Within ML-r²SCAN + spin-orbit coupling, SrLi4B2N4 (#2) is found to have a k-linear spin-splitting coefficient of the valence band of 0.0000 eV Å.
Within ML-r²SCAN + spin-orbit coupling, Hf10H22MgN4O16P4 (#2) is found to have a k-linear spin-splitting coefficient of the valence band of 0.0000 eV Å.
Zn2BaRb2Se4 (#12) was studied in ML-r²SCAN + spin-orbit coupling, where its k-linear spin-splitting coefficient of the valence band equals 0.0000 eV Å.
ordered GaSI0.5Cl0.5 (#8) was studied in ML-r²SCAN + spin-orbit coupling, where its k-linear spin-splitting coefficient of the valence band equals 0.1391 eV Å.
Sr3MgTe2O8 (C2/c) was studied in ML-r²SCAN + spin-orbit coupling, where its k-linear spin-splitting coefficient of the valence band equals 0.0000 eV Å.
CoTe2PtBr4 (P21) was studied in ML-r²SCAN + spin-orbit coupling, where its k-linear spin-splitting coefficient of the valence band equals 0.2492 eV Å.
Within ML-r²SCAN + spin-orbit coupling, C8H6Br4 (#2) is found to have a k-linear spin-splitting coefficient of the valence band of 0.0000 eV Å.
IrNb3Se9 (Cc) was studied in ML-r²SCAN + spin-orbit coupling, where its k-linear spin-splitting coefficient of the valence band equals 0.2098 eV Å.
C4H4F2O2 (#61) was studied in ML-r²SCAN + spin-orbit coupling, where its k-linear spin-splitting coefficient of the valence band equals 0.0000 eV Å.
Within ML-r²SCAN + spin-orbit coupling, C26H39Cl2N2O4Y (#5) is found to have a k-linear spin-splitting coefficient of the valence band of 0.0662 eV Å.
C9H10Cl2N2 (#2) was studied in ML-r²SCAN + spin-orbit coupling, where its k-linear spin-splitting coefficient of the valence band equals 0.0000 eV Å.
Within ML-r²SCAN + spin-orbit coupling, C10H16In2 (#186) is found to have a k-linear spin-splitting coefficient of the valence band of 0.0897 eV Å.
Within ML-r²SCAN + spin-orbit coupling, VOIBr2 (#5) is found to have a k-linear spin-splitting coefficient of the valence band of 0.3299 eV Å.
Within ML-r²SCAN + spin-orbit coupling, C26H16CuN4O4 (#2) is found to have a k-linear spin-splitting coefficient of the valence band of 0.0000 eV Å.
Within ML-r²SCAN + spin-orbit coupling, Hg6Cd4Ca3Cl10F16 (#139) is found to have a k-linear spin-splitting coefficient of the valence band of 0.0000 eV Å.
Within ML-r²SCAN + spin-orbit coupling, CsLa7Re4W2O28 (Cmm2) is found to have a k-linear spin-splitting coefficient of the valence band of 0.0765 eV Å.
Li14H10F2N2O2 (#14) was studied in ML-r²SCAN + spin-orbit coupling, where its k-linear spin-splitting coefficient of the valence band equals 0.0000 eV Å.
Ga3Li3Na6Ge6N14 (#12) was studied in ML-r²SCAN + spin-orbit coupling, where its k-linear spin-splitting coefficient of the valence band equals 0.0000 eV Å.
Within ML-r²SCAN + spin-orbit coupling, InBeKCl4 (#11) is found to have a k-linear spin-splitting coefficient of the valence band of 0.0000 eV Å.
PtP2S6 (#8) was studied in ML-r²SCAN + spin-orbit coupling, where its k-linear spin-splitting coefficient of the valence band equals 0.1862 eV Å.
Within ML-r²SCAN + spin-orbit coupling, In5Gd9Sb2O26 (#15) is found to have a k-linear spin-splitting coefficient of the valence band of 0.0000 eV Å.
Within ML-r²SCAN + spin-orbit coupling, Co2TeO6 (#136) is found to have a k-linear spin-splitting coefficient of the valence band of 0.0000 eV Å.
O16H12N2S2 (#11) was studied in ML-r²SCAN + spin-orbit coupling, where its k-linear spin-splitting coefficient of the valence band equals 0.0000 eV Å.
Within ML-r²SCAN + spin-orbit coupling, Cu2TlBr2F (#63) is found to have a k-linear spin-splitting coefficient of the valence band of 0.0000 eV Å.
YCuPoS (Pmmm) was studied in ML-r²SCAN + spin-orbit coupling, where its k-linear spin-splitting coefficient of the valence band equals 0.0000 eV Å.
Within ML-r²SCAN + spin-orbit coupling, K2SBr6 (#225) is found to have a k-linear spin-splitting coefficient of the valence band of 0.0000 eV Å.
Within ML-r²SCAN + spin-orbit coupling, RbTlUO4 (I4mm) is found to have a k-linear spin-splitting coefficient of the valence band of 0.2694 eV Å.
Within ML-r²SCAN + spin-orbit coupling, Mo2TlRb2CsS8 (#164) is found to have a k-linear spin-splitting coefficient of the valence band of 0.0000 eV Å.
Sr3CaBi2O9 (P-3m1) was studied in ML-r²SCAN + spin-orbit coupling, where its k-linear spin-splitting coefficient of the valence band equals 0.0000 eV Å.
MgBiO5P (#12) was studied in ML-r²SCAN + spin-orbit coupling, where its k-linear spin-splitting coefficient of the valence band equals 0.0000 eV Å.
Within ML-r²SCAN + spin-orbit coupling, K3AsO3S (#11) is found to have a k-linear spin-splitting coefficient of the valence band of 0.0000 eV Å.
Ho2OC2N4 (#15) was studied in ML-r²SCAN + spin-orbit coupling, where its k-linear spin-splitting coefficient of the valence band equals 0.0000 eV Å.